ML-r2SCAN meta-GGA predicts that the (010) facet of TiNbO4 [#18] has an E_vac − EF of 4.15 eV.
ML-r2SCAN+rVV10, from the Fermi surface predicts that ScSb5Te11 [#216] has a direction-averaged plasma frequency of 1.77 eV.
ML-r2SCAN meta-GGA gives PtZn2Ga [#12] a predicted band-gap energy of 0.00 eV.
ML-HSE06 with spin–orbit coupling predicts that the AlAs0.8125P0.1875/Si0.96875Sn0.03125 heterojunction grown on Si(001) (remark: this method failed a lab check) has a conduction band discontinuity ΔEc (positive if higher in Si0.96875Sn0.03125) of -0.09 eV.
ML-DD-RSH-CAM gives lithium on the strontium site in SrCaZnP2 [#36] (remark: further charges may be stable) a charge-state transition level (+/0) referenced to the VBM of 0.01 eV.
ML-r2SCAN with HSE06 band edges predicts that Hf3Rh5 on Ge(001) (remark: this method failed a lab check) has an electron injection barrier of 0.55 eV.
ML-HSE06 with spin–orbit coupling gives the Al0.6875Ga0.3125Sb/cadmium selenide heterojunction grown on GaSb(001) (remark: this method failed a lab check) a conduction band discontinuity ΔEc (positive if higher in CdSe) of -1.22 eV.
ML-r2SCAN meta-GGA predicts that a palladium monosilicide/aluminum arsenide (001) Schottky junction has an interfacial energy per unit area (γ_int) of 0.81 J m⁻².
ML-r2SCAN+U predicts that Ti2O3F2 [#65] has a conduction-band effective mass of 1.31 m_e.
ML-r2SCAN with hybrid band edges gives the interface between a-Zr0.7La0.3O1.85 and SiGe (remark: a learned potential made the glass; this method failed a lab check) a conduction band discontinuity ΔEc (positive if higher in Zr0.7La0.3O1.85) of 1.86 eV.
ML-r2SCAN+rVV10 predicts that the (110) facet of Zn4Po3Se [#31] has an E_surf of 0.33 J m⁻².
ML-r2SCAN+rVV10 predicts that tetragonal SrZnF4(001)/rhombohedral Ge4As2Te7(0001) (remark: this method failed a lab check) has a work of interfacial separation of 0.26 J m⁻².
ML-HSE06 hybrid DFT gives Sr2(OLi)2BrCl [#156] a predicted band-gap energy of 5.03 eV.
ML-r2SCAN+rVV10 gives the (11-1) facet of La2AlH9O9 [#2] an E_surf of 0.59 J m⁻².
ML-r2SCAN meta-GGA predicts that Sc3Bi in contact with a-SiO2 (remark: a learned potential made the glass) has an unrelaxed interfacial separation energy per unit area of 1.91 J m⁻².
an ML model of a learned potential predicts that amorphous Ti52Sb48 oxynitride with 26% N has a density (d) of 4.92 g/cm^3.
ML-r2SCAN+rVV10 predicts that Ti0.51Ca0.22Al0.17Si0.1OxNy glass (N/(N+O) = 0.5) (remark: a learned potential made the glass) has a mass per unit volume of 3.56 g/cm^3.
ML-r2SCAN+rVV10 gives amorphous Sn42N32Hf26 oxide (remark: a learned potential made the glass) a mass per unit volume of 6.42 g/cm^3.
ML-r2SCAN+U gives Mg6Cr2Co3Cu4Br5O15 [#2] a conduction-band effective mass of 6.8 m_e.
ML-r2SCAN meta-GGA gives the neutral oxygen vacancy in Ag3Th9O16 [#164] (O-rich growth conditions) a formation energy E_f of 5.97 eV.
ML-r2SCAN+rVV10 with HSE06 band edges gives Fm-3m AgCl(110) on P63mc BeO(10-10) a valence band discontinuity ΔEv (positive if higher in AgCl) of 2.06 eV.
ML-r2SCAN meta-GGA predicts that W3Ir in contact with a-ZrO2 (remark: a learned potential made the glass; this method failed a lab check) has an effective work function of 4.16 eV.
ML-r2SCAN meta-GGA predicts that the (103) facet of SmCu2Si2 [#139] has an E_vac − EF of 4.05 eV.
ML-r2SCAN meta-GGA predicts that a NiGa/AlGaAs2(110) Schottky junction has an interfacial energy per unit area (γ_int) of 1.01 J m⁻².
ML-r2SCAN with hybrid band edges gives amorphous Ti0.9Zr0.1O2 on Ge (remark: a learned potential made the glass; this method failed a lab check) a conduction band discontinuity ΔEc (positive if higher in Ti0.9Zr0.1O2) of 1.13 eV.
ML-r2SCAN meta-GGA predicts that Ba3Sr3Al4Pt [P4/mmm] (remark: without LO-TO splitting) has a highest-frequency Γ mode without LO–TO splitting of 267 cm-1.
an ML model of the study of adsorption in HSE06+D4 (starting from r2SCAN's structures) predicts that the (011) facet of LuGa7Al8As8P8 [#1] has an energy of adsorption of hydrogen from D4-corrected HSE06 of 0.10 eV.
ML-r2SCAN meta-GGA predicts that Sc3Zr5 [#65] has a bulk modulus of 74 GPa.
ML-r2SCAN meta-GGA predicts that RbK2Mg3H9 [#166] has a conduction-band effective mass of 0.44 m_e.
ML-r2SCAN meta-GGA gives Sc9Be3Mo8Ge4Si12 [#6] a predicted band-gap energy of 0.00 eV.
ML-RPBE predicts that the (001) facet of CdAl3Sb5 [#5] has an energy of hydrogen adsorption with the revised Perdew–Burke–Ernzerhof (RPBE) functional of 0.35 eV.
ML-r2SCAN+rVV10 predicts that TiAl(101) on GaPO4(01−12) (berlinite structure) (remark: this method failed a lab check) has a work of separation (WoS) of 1.79 J m⁻².